# Approximate values from a learned model for real and hypothetical materials (not simulated directly)

ML-r²SCAN+rVV10 predicts that Os(0001) on B-ended MoB2(0001) (rhombohedral MoB2 structure) (remark: this method failed a lab check) has a work of separation of 4.51 J/m2.

ML-r²SCAN+rVV10 predicts that the WSi2 (101)/Pb (111) interface (remark: this method failed a lab check) has a work of separation of 1.43 J/m2.

ML-r²SCAN+rVV10 predicts that the Ti5Si3 (10−10)/CuAu (101) interface (remark: this method failed a lab check) has a work of separation of 3.14 J/m2.

ML-r²SCAN+rVV10 gives the α-cristobalite-type SiO2 (001)/CuZn (110) interface (remark: this method failed a lab check) a work of separation of 1.56 J/m2.

ML-r²SCAN+rVV10 gives the LaOCl (001)/Pb (111) interface (remark: this method failed a lab check) a work of separation of 0.26 J/m2.

ML-r²SCAN+rVV10 predicts that the Ti-terminated Ti3AlC2 (0001)/Pd (111) interface (remark: this method failed a lab check) has a work of separation of 5.63 J/m2.

ML-r²SCAN+rVV10 gives the ZnF2 (110)/Co (0001) interface (remark: this method failed a lab check) a work of separation of 0.79 J/m2.

ML-r²SCAN+rVV10 gives the SrVO3 (110)/Ga (010) interface (remark: this method failed a lab check) a work of separation of 0.95 J/m2.

ML-r²SCAN+rVV10 gives the Na2O (111)/Rh (001) interface (remark: this method failed a lab check) a work of separation of 0.73 J/m2.

ML-r²SCAN+rVV10 predicts that Pb(001) on Bi2O3(−101) (bismite structure) (remark: this method failed a lab check) has a work of separation of 0.36 J/m2.

ML-r²SCAN+rVV10 predicts that the β-gallia-type Al2O3 (100)/Cd (0001) interface (remark: this method failed a lab check) has a work of separation of 0.40 J/m2.

ML-r²SCAN+rVV10 gives Ru(0001) on RhSi(001) (FeSi structure) (remark: this method failed a lab check) a work of separation of 4.15 J/m2.

ML-r²SCAN+rVV10 gives the Ru-terminated RuSi (111)/Nb (110) interface (remark: this method failed a lab check) a work of separation of 4.28 J/m2.

ML-r²SCAN+rVV10 gives Au(001) on TiO2-ended SrTiO3(001) (cubic perovskite structure) (remark: this method failed a lab check) a work of separation of 0.93 J/m2.

ML-r²SCAN+rVV10 predicts that the MgAl2O4 (001)/Ba (110) interface (remark: this method failed a lab check) has a work of separation of 0.56 J/m2.

ML-r²SCAN+rVV10 gives the ZrN (110)/Pb (001) interface (remark: this method failed a lab check) a work of separation of 1.71 J/m2.

ML-r²SCAN+rVV10 gives the MoSi2 (001)/W (110) interface (remark: this method failed a lab check) a work of separation of 4.87 J/m2.

ML-r²SCAN+rVV10 predicts that the W2C (111)/Pt3Sn (111) interface (remark: this method failed a lab check) has a work of separation of 3.55 J/m2.

ML-r²SCAN+rVV10 predicts that Pd(001) on Ni2B(112) (CuAl2 structure) (remark: this method failed a lab check) has a work of separation of 4.01 J/m2.

ML-r²SCAN+rVV10 gives Cu(111) on ZnAl2O4(001) (spinel structure) (remark: this method failed a lab check) a work of separation of 0.87 J/m2.

ML-r²SCAN+rVV10 predicts that W(110) on Ni2Si(210) (Co2Si structure) (remark: this method failed a lab check) has a work of separation of 4.84 J/m2.

ML-r²SCAN+rVV10 gives Nb(110) on SrMoO4(001) (scheelite structure) (remark: this method failed a lab check) a work of separation of 1.94 J/m2.

ML-r²SCAN+rVV10 gives the N-terminated MoN (11−20)/Ir (001) interface (remark: this method failed a lab check) a work of separation of 3.11 J/m2.

ML-r²SCAN+rVV10 predicts that the Ti-terminated Ti5Si3 (0001)/CuAu (101) interface (remark: this method failed a lab check) has a work of separation of 3.16 J/m2.